These calculated values have been blurred a little, so none is exact.

In the approximate r²SCAN+rVV10 with HSE06 band edges description of Fm-3m PbS(110) on Fddd InOF(101), the valence band offset of PbS with respect to InOF is about 2.44 eV.
For a FeSi(110) (P2_13)/HfO2(100) (P4_2/nmc) stack, the approximate r²SCAN+rVV10 with HSE06 band edges valence band offset of FeSi with respect to HfO2 is about 4.09 eV.
Here the valence band offset of RbYS2 with respect to Al2O3 for a RbYS2(0001) (R-3m)/Al2O3(0001) (R-3c) stack is given by approximate r²SCAN+rVV10 with HSE06 band edges as 2.67 eV.
This section concerns I4/mmm Ca2ZnN2(110) on Pnna BiTaO4(110), whose valence band offset of Ca2ZnN2 with respect to BiTaO4 in approximate r²SCAN+rVV10 with HSE06 band edges is about 1.8 eV.
We consider a CaGa4O7(20-1) (C2/c)/BaAgP(0001) (P6_3/mmc) stack, for which the approximate r²SCAN+rVV10 with HSE06 band edges valence band offset of CaGa4O7 with respect to BaAgP is -4.4 eV.
What does approximate r²SCAN+rVV10 with HSE06 band edges give for the valence band offset of SiC with respect to AuI of a SiC(100) (F-43m)/AuI(001) (P4_2/ncm) stack? about -1.5 eV.
The approximate r²SCAN+rVV10 with HSE06 band edges valence band offset of Ca4As2O with respect to Bi4Ge3O12 for a Ca4As2O(001) (I4/mmm)/Bi4Ge3O12(100) (I-43d) stack is about 2.64 eV.
Within the approximate r²SCAN+rVV10 with HSE06 band edges approximation, the valence band offset of AlAs with respect to La2O3 for F-43m AlAs(111)A on P-3m1 La2O3(0001) takes the value about 3.86 eV.
For the valence band offset of MnO2 with respect to MnTiO3 for a MnO2(101) (P4_2/mnm)/MnTiO3(0001) (R-3) stack, the approximate r²SCAN+rVV10 with HSE06 band edges value is -0.36 eV.
Result for I4/mmm SnF4(001) on Pnma PbBi2S4(001), approximate r²SCAN+rVV10 with HSE06 band edges level, valence band offset of SnF4 with respect to PbBi2S4: about -5.3 eV.
We report the approximate r²SCAN+rVV10 with HSE06 band edges valence band offset of SiC with respect to BP for a 6H SiC(0001)A/BP(111)B (F-43m) stack as -1.16 eV.
Approximate r²SCAN+rVV10 with HSE06 band edges puts the valence band offset of SrZn2As2 with respect to Ca2SiO4 for a SrZn2As2(10-11) (P-3m1)/Ca2SiO4(100) (Pnma) stack at about 3.5 eV.
Method: approximate r²SCAN+rVV10 with HSE06 band edges; property: valence band offset of Sr4As2O with respect to Ga2O3; structure: a Sr4As2O(001) (I4/mmm)/Ga2O3(10-11) (R-3c) stack; value: about 3.69 eV.
We report the approximate r²SCAN+rVV10 with HSE06 band edges valence band offset of PdSe2 with respect to SrN6 for a PdSe2(001) (Pbca)/SrN6(001) (Fddd) stack as about 3.0 eV.
Evaluating the valence band offset of GeAsSe with respect to ScAlN2 for Pnna GeAsSe(001) on Pmc21 ScAlN2(010) [wurtzite (10-10)] with approximate r²SCAN+rVV10 with HSE06 band edges gives 0.4 eV.
Approximate r²SCAN+rVV10 with HSE06 band edges puts the valence band offset of CdBr2 with respect to CdS for a CdBr2(0001) (P6_3mc) [4H polytype]/CdS(10-10) (P6_3mc) stack at about -2.08 eV.
The approximate r²SCAN+rVV10 with HSE06 band edges data give the valence band offset of Y3Al5O12 with respect to GeO2 for an Y3Al5O12(110) (Ia-3d)/GeO2(100) (P4_2/mnm) stack as about 2.2 eV.
With exchange and correlation described by approximate r²SCAN+rVV10 with HSE06 band edges, the valence band offset of Ca4P2O with respect to Lu2O3 for I4/mmm Ca4P2O(001) on Ia-3 Lu2O3(100) is about 3.43 eV.
